Estimated by a model fitted to DFT

ML-estimated r2SCAN+rVV10 predicts that YH₂(111) on an InVO₄(010) substrate (remark: this method failed a lab check: work of separation) has an interface separation energy of 2.04 J/m^2.
ML-estimated r2SCAN+rVV10 predicts that SrNbO₃(010) on a MoC(101̄0) substrate has an interface separation energy of 3.24 J/m^2.
ML-estimated r2SCAN+rVV10 predicts that tetragonal MoO₂(101) on a ZnSnSb₂(110) substrate (remark: this method failed a lab check: work of separation) has an interface separation energy of 1.04 J/m^2.
ML-estimated r2SCAN+rVV10 gives Pm-3n V3Si(111) on P6222 NbGe2(0001) an interface separation energy of 3.89 J/m^2.
ML-estimated r2SCAN+rVV10 predicts that NaO(101̄0) on a NiTiO₃(0001) substrate has an interface separation energy of 1.89 J/m^2.
ML-estimated r2SCAN+rVV10 gives R-3c LaCuO3(11-20) on C2/m AlNbO4(20-1) (remark: this method failed a lab check: work of separation) an interface separation energy of 0.89 J/m^2.
ML-estimated r2SCAN+rVV10 predicts that YbHg(110) on a LuRh₂(111) substrate has an interface separation energy of 3.02 J/m^2.
ML-estimated r2SCAN+rVV10 predicts that WC(101̄0) on a RbSmSe₂(101̄1) substrate (remark: this method failed a lab check: work of separation) has an interface separation energy of 0.59 J/m^2.
ML-estimated r2SCAN+rVV10 gives CaHCl(001) on a BaMoO₄(112) substrate an interface separation energy of 0.6 J/m^2.
ML-estimated r2SCAN+rVV10 gives C2/m Y2Si2O7(010) on P-62m CaP(10-10) an interface separation energy of 1.24 J/m^2.
ML-estimated r2SCAN+rVV10 gives LaRu₂(100) on a Ni₃Si(100) substrate an interface separation energy of 3.82 J/m^2.
ML-estimated r2SCAN+rVV10 gives Ni₃Sn₄(001) on a NaI(100) substrate (remark: this method failed a lab check: work of separation) an interface separation energy of 0.34 J/m^2.
ML-estimated r2SCAN+rVV10 predicts that the Mo(110)–ZnTiO₃(101̄4) interface (remark: this method failed a lab check: a work of adhesion's change between two substrates) has a work of interfacial separation per unit area of 2.14 J/m^2.
ML-estimated r2SCAN+rVV10 gives F-43m GaP(100) on P21/m Bi2In4S9(001) an interface separation energy of 0.81 J/m^2.
ML-estimated r2SCAN+rVV10 gives CaTi₂O₄(001) on a ZnF₂(100) substrate (remark: this method failed a lab check: work of separation) an interface separation energy of 2.32 J/m^2.
ML-estimated r2SCAN+rVV10 gives Ibam Ti6Ge5(110) on F-43m GaP(110) (remark: this method failed a lab check: work of separation) an interface separation energy of 2.2 J/m^2.
ML-estimated r2SCAN+rVV10 predicts that MgPd(110) on a Ta₂Ni(211) substrate has an interface separation energy of 3.28 J/m^2.
ML-estimated r2SCAN+rVV10 predicts that IrSi(011) on a CrB₄(001) substrate has an interface separation energy of 3.3 J/m^2.
ML-estimated r2SCAN+rVV10 gives NbGa₃(001) on a NiSb₂(010) substrate an interface separation energy of 1.83 J/m^2.
ML-estimated r2SCAN+rVV10 gives TiSb₂(112) on a Mo₂GaC(0001) substrate an interface separation energy of 3.49 J/m^2.
ML-estimated r2SCAN+rVV10 gives Pd₃Sn(100) on a HfTe₂(0001) substrate an interface separation energy of 1.45 J/m^2.
ML-estimated r2SCAN+rVV10 predicts that CuAu(101) on a MgGeN₂(010) substrate (remark: this method failed a lab check: work of separation) has an interface separation energy of 1.47 J/m^2.
ML-estimated r2SCAN+rVV10 predicts that ScPd₃(110) on an YSF(101̄0) substrate (remark: this method failed a lab check: work of separation) has an interface separation energy of 1.24 J/m^2.
ML-estimated r2SCAN+rVV10 gives CuCl(110) on a BiO₂(100) substrate an interface separation energy of 0.26 J/m^2.
ML-estimated r2SCAN+rVV10 predicts that MoN(101̄1) on a LaPt₂(110) substrate has an interface separation energy of 3.1 J/m^2.
ML-estimated r2SCAN+rVV10 predicts that CaF₂(111) on a TlSbTe₂(0001) substrate has an interface separation energy of 0.19 J/m^2.
ML-estimated r2SCAN+rVV10 gives I41/amd WB(112) on Pm-3m VTc(100) an interface separation energy of 5.71 J/m^2.
ML-estimated r2SCAN+rVV10 predicts that TaN(112̄0) (P6̄m2) on a GaAs(110) substrate (remark: this method failed a lab check: work of separation) has an interface separation energy of 1.73 J/m^2.
ML-estimated r2SCAN+rVV10 predicts that α-W(100) on a CuPN₂(110) substrate (remark: this method failed a lab check: work of separation) has an interface separation energy of 4.23 J/m^2.
ML-estimated r2SCAN+rVV10 gives TiAl(101) on a Bi(011̄2) substrate an interface separation energy of 1.87 J/m^2.
ML-estimated r2SCAN+rVV10 gives K(111) on a hexagonal Co(0001) substrate an interface separation energy of 1.26 J/m^2.
ML-estimated r2SCAN+rVV10 gives I41/amd Mo2N(101) on Fm-3m Au(110) an interface separation energy of 4.26 J/m^2.